Estimated by a model fitted to DFT

{"compound": "zinc-blende GaP", "space_group": "F-43m", "system": "Fe on Ga's site next to interstitial P", "method": "estimated HSE06 hybrid DFT", "pair binding energy for Fe_Ga[-] + P_i[-] → (Fe_Ga–P_i)[2-] (isolated defects minus complex) [eV]": 0.3}
{"compound": "corundum (Al2O3)", "system": "W–N defect pair (W_Al–N_O)", "method": "ML-predicted HSE06 hybrid DFT", "pair binding energy for N_O[-] + W_Al[+] → (N_O–W_Al)[0] (isolated defects minus complex) [eV]": 1.38}
{"compound": "bixbyite In2O3", "space_group": "Ia-3", "system": "vacancy–Hf defect pair (v_In–Hf_In)", "method": "ML-estimated HSE06 hybrid DFT", "pair binding energy for neutral pair from neutral constituents (isolated defects minus complex) [eV]": 1.26}
{"compound": "cubic BAs", "space_group": "F-43m", "system": "Cr–Be defect pair (Cr_i–Be_i)", "method": "surrogate HSE06 hybrid DFT", "pair binding energy for Be_i[0] + Cr_i[0] → (Be_i–Cr_i)[0] (isolated defects minus complex) [eV]": 0.58}
{"compound": "anatase TiO2", "space_group": "I41/amd", "system": "B on Ti's site next to Nb on Ti's site", "method": "ML-estimated HSE06 hybrid DFT", "pair binding energy for EF = Ev + Eg/2 (isolated defects minus complex) [eV]": 0.23}
{"compound": "diamond-cubic Ge", "space_group": "Fd-3m", "system": "Sn on Ge's site next to interstitial N", "method": "ML-HSE06 hybrid DFT", "pair binding energy for Sn_Ge[0] + N_i[-] → (Sn_Ge–N_i)[-] (isolated defects minus complex) [eV]": 0.08}
{"compound": "wurtzite GaN", "space_group": "P63mc", "system": "C–Ba defect pair (C_i–Ba_Ga)", "method": "ML-HSE06 hybrid DFT", "pair binding energy for EF = Ev + Eg/2 (isolated defects minus complex) [eV]": 1.38}
{"compound": "2H-MoS2", "system": "Y–Al defect pair (Y_Mo–Al_Mo)", "method": "estimated HSE06 hybrid DFT", "pair binding energy for Al_Mo[2-] + Y_Mo[2-] → (Al_Mo–Y_Mo)[4-] (isolated defects minus complex) [eV]": -0.99}